Rough figures, taken from calculations and perturbed at random

compound  space group  case  functional  remark  result
corundum (Al2O3)  -  aluminum–oxygen divacancy (V_Al–V_O)  approximate HSE06  the host may rearrange around v_Al–v_O(+2)  E_CBM - E(1+/2+) 7.34 eV
h-BN  P6_3/mmc  N–H defect pair (N_B–H_i)  approximate HSE06  the host may rearrange around N_B–H_i(-1)  E_CBM - E(1−/0) 1.95 eV
Si-I  -  B–Ni defect pair (B_Si–Ni_i)  approximate HSE06  -  E_CBM - E(1−/0) 1.18 eV
baddeleyite-type HfO2  -  In–Zr defect pair (In_Hf–Zr_Hf)  approximate HSE06  -  E_CBM - E(1−/0) 5.12 eV
C  Fd-3m  Be on C's site next to Be on C's site  approximate HSE06  -  E_CBM - E(2−/1−) 3.79 eV